Approximate values: calculated results with some random noise added.

Property: valence band offset ΔE_v (positive if lower in KNb0.75Sb0.25O3); system: Y0.5Bi0.5GaO3/KNb0.75Sb0.25O3 on PbTiO3(001); approximate dielectric-dependent hybrid + spin-orbit coupling value: 1.16 eV.
The segregation energy from bulk Si0.75Ge0.25 that approximate r²SCAN assigns to Tl in place of Ge or Si at the interface of Si on Si0.75Ge0.25(001) (1.66×10¹⁴ per cm²) (remark: the alloy is an ordered stand-in) is 0.0 eV.
With approximate r²SCAN, the transition level ε(0/−3) measured from the VBM for the F_O–V_Hf center in HfZrO4 (Pc, ordered alloy phase) (remark: the host may rearrange around F_O–v_Hf(0); F_O–v_Hf can rearrange into a lower defect) is 1.29 eV.
Evaluating the work of separation W_sep without relaxation for a crystalline HfZrN2/a-Al2O3 gate stack, with 2 O/nm² at the interface (remark: a learned potential made the glass) with approximate r²SCAN gives about 3.90 J/m².
Method: approximate HSE06; property: pairing energy (isolated defects minus complex) for neutral pair from neutral constituents; structure: the Si_As–Si_As center in ZB GaAs; value: about 0.3 eV.
The approximate r2SCAN+rVV10 with HSE06 band edges result for the valence band offset ΔE_v (positive if lower in PtSeTe) of a PtSeTe/In2Se3-oct van der Waals heterostructure (remark: unreliable, as it has next to no gap; this method failed a lab check: barrier for holes) is about -1.54 eV.
For tin in nickel at 400 K, the approximate r²SCAN segregation energy at the most favorable site is about -1.1 eV.
For the W_Hf–V_Hf center in monoclinic HfO2 (P21/c) (remark: W_Hf–v_Hf can rearrange into a lower defect; v_Hf(-4) may not be converged), the pairing energy (isolated defects minus complex) for (W_Hf–V_Hf)^-3 from W_Hf^+1 + V_Hf^-4 at the approximate PBE0 level of theory is about 1.3 eV.
According to approximate HSE06, the metastable transition level ε(+6/+5) measured down from the CBM for the C_O defect in bixbyite In2O3 (Ia-3) (remark: C_O(+6) may not be converged) equals 1.00 eV.
